Machine-learning estimates, not calculations

ML-predicted r²SCAN+rVV10 predicts that the P63/mmc Ti2InN(0001)/Pnnm InS(010) interface (remark: this method failed a lab check: work of separation) has an ideal work of separation (W_sep) of 4.02 J/m². ML-predicted r²SCAN+rVV10 gives the F-43m CuCl(100)/Pnma NaMgF3(010) interface an ideal work of separation (W_sep) of 0.48 J/m². ML-predicted r²SCAN+rVV10 gives Pnnm FeAs2(010) on P-3m1 La2O3(0001) an ideal work of separation (W_sep) of 0.64 J/m². ML-predicted r²SCAN+rVV10 gives the P-3m1 TiSe2(0001)/I41md NbP(101) interface an ideal work of separation (W_sep) of 0.89 J/m². ML-predicted r²SCAN+rVV10 gives the Pnma Sb2S3(100)/Cmc21 HfGeTe4(010) interface an ideal work of separation (W_sep) of 0.33 J/m². ML-predicted r²SCAN+rVV10 gives the Fddd TiSi2(001)/I-42d ZnGeAs2(110) interface (remark: this method failed a lab check: work of separation) an ideal work of separation (W_sep) of 1.51 J/m². ML-predicted r²SCAN+rVV10 gives the P6222 TaGe2(10-10)/Pnma SrGd2O4(001) interface (remark: this method failed a lab check: work of separation) an ideal work of separation (W_sep) of 1.78 J/m². ML-predicted r²SCAN+rVV10 predicts that the P4/mmm CoPt(100)/I4/mmm Y2BiO2(103) interface has an ideal work of separation (W_sep) of 2.17 J/m². ML-predicted r²SCAN+rVV10 predicts that Tl(0001) on HfC(110) (rock salt structure) (remark: this method has passed no lab check, and failed one on pairs that react) has a separation work of 1.97 J/m². ML-predicted r²SCAN+rVV10 predicts that the R-3m RbLuO2(10-14)/R-3m YOF(0001) interface has an ideal work of separation (W_sep) of 0.54 J/m². ML-predicted r²SCAN+rVV10 predicts that the P-31c Ti6O(0001)/Pnma GeSe(100) interface (remark: this method failed a lab check: work of separation) has an ideal work of separation (W_sep) of 2.98 J/m². ML-predicted r²SCAN+rVV10 gives the P4/mmm CuAu(101)/P63/mmc Ru(0001) interface an ideal work of separation (W_sep) of 3.43 J/m². ML-predicted r²SCAN+rVV10 predicts that Fm-3m Ni(110) on I4/mcm Nb5Si3(110) has an ideal work of separation (W_sep) of 4.47 J/m². ML-predicted r²SCAN+rVV10 predicts that the Fm-3m ScAs(100)/Pm-3m Cu3Au(111) interface has an ideal work of separation (W_sep) of 1.69 J/m². ML-predicted r²SCAN+rVV10 gives the Fm-3m Al(111)/P-4m2 AlInAs2(100) [zincblende (110)] interface (remark: this method failed a lab check: work of separation) an ideal work of separation (W_sep) of 0.97 J/m². ML-predicted r²SCAN+rVV10 predicts that the P63/mmc CrSb(0001)/I4/mmm RbAgO(110) interface (remark: this method failed a lab check: work of separation) has an ideal work of separation (W_sep) of 1.59 J/m².